According to ML-HSE06 hybrid DFT, LiSnBO3 in P63 has an optical permittivity ε$_{opt}$ of 3.47. According to ML-HSE06 hybrid DFT, Cr2Fe3Ag3S9O36 in R3 has an optical permittivity ε$_{opt}$ of 3.10. At the ML-HSE06, on the structure from r2SCAN+U level, triclinic NiFeTi$_2$O$_6$ in No. 1 shows an optical permittivity ε$_{opt}$ of 5.21. At the ML-r2SCAN meta-GGA level, rhombohedral ScInS$_3$ in No. 148 shows a high-frequency dielectric constant ε$_∞$ (r2SCAN) of 7.67. According to ML-HSE06, on the structure from r2SCAN+U, triclinic Sr$_3$MnW$_4$O$_{14}$ in No. 2 has an optical permittivity ε$_{opt}$ of 4.94. According to ML-HSE06 hybrid DFT, rhombohedral CaEu(CN$_2$)Cl$_2$ in No. 166 has an optical permittivity ε$_{opt}$ of 3.00. According to ML-r2SCAN meta-GGA, monoclinic InPo in No. 3 has a high-frequency dielectric constant ε$_∞$ (r2SCAN) of 12.7. At the ML-r2SCAN and HSE06 level, NaAgPt2F12 in R3 shows an optical permittivity ε$_{opt}$ of 4.22. At the ML-HSE06 hybrid DFT level, Tb(CN2)F in P3m1 shows an optical permittivity ε$_{opt}$ of 3.52. According to ML-r2SCAN meta-GGA, Tb2Sm3Ti2SbO14 in P-1 has an optical permittivity ε$_{opt}$ of 4.72. According to ML-r2SCAN meta-GGA, monoclinic Ga$_3$FeO$_6$ in No. 10 has an optical permittivity ε$_{opt}$ of 4.34. According to ML-r2SCAN meta-GGA, CaSnPdO5 in R3c has a high-frequency dielectric constant ε$_∞$ (r2SCAN) of 6.92. At the ML-r2SCAN meta-GGA level, orthorhombic BaCdF$_4$ in No. 36 shows a high-frequency dielectric constant ε$_∞$ (r2SCAN) of 2.42. According to ML-r2SCAN meta-GGA, Cs3AsTeSeS2 in P2_1/c has a high-frequency dielectric constant ε$_∞$ (r2SCAN) of 3.66. At the ML-HSE06 hybrid DFT level, monoclinic Cd$_3$TeS$_2$ in No. 9 shows an optical permittivity ε$_{opt}$ of 5.94. At the ML-HSE06 hybrid DFT level, monoclinic V$_2$WO$_8$ in No. 8 shows an optical permittivity ε$_{opt}$ of 5.00.